Machine-learning estimates, not calculations

Formula & Symmetry & Case & Functional & Remark & Thermodynamic -3/-4 level above the valence band [eV] \\
\hline
monoclinic HfO2 & P21/c & extra, interstitial carbon atom beside calcium on the hafnium site & ML-predicted HSE06 & shallow levels aren't counted & 4.26 \\